Estimates, from a fitted model

Table. ML-estimated zero-frequency dielectric constant.
Ge₃(FeO₃)₄ = 13
Ca2LaPS6 [C2/m] = 13
Ba₂CoSbS₆ = 14
Y2MnMgO6 = 17
Tb3Nd2Dy3HgO13 = 20
InScO₃ [Pnma] = 21
ZrNiS₂ = 26
Sm₁.₉₈Tm₀.₀₂O₃ = 18
MnTl₉Ga₅Se₁₃ = 22
AgTa₀.₅₃Nb₀.₄₇O₃ = 410
YGdO3 = 20
NbSiAlTe₆ [P4₂/mnm] = 17
CoIr2O4 = 10
Sr₄C₃O₁₀ = 8
Tl₂Mo₂W₂SeO₁₄ = 21
CsTiSe₄ [P2₁/c] = 14
Ba₂TmNbO₆ = 37
Ba2Ho0.75Sm0.25NbCe0.018O6.04 = 42
Sr₂DyNbNd₀.₀₁₃₅La₀.₀₀₄₅O₆.₀₄ = 29
NdH₆Ag₃C₆N₆O₃ = 6.1
Ga2MoO9Pr2 = 18
CaF₁.₉₇H₀.₀₃ = 7.0
PbSn₀.₃Ti₀.₇O₃ = 410
TaInS₄ [P2/c] = 22
In₂Ag₄CO₇ = 15
AgHg2AsSe4 = 28
Eu3Ge8Se4N6O18 = 8
Ge₃BaSn₃S₁₃ = 11
Ca₂EuAsO₆ = 13
La₀.₉₃Y₁.₀₇O₃ [Ia3̄] = 15
Y₀.₉In₀.₁MnO₃ [P6₃cm] = 16
Ca₂BaZnO₃Se = 13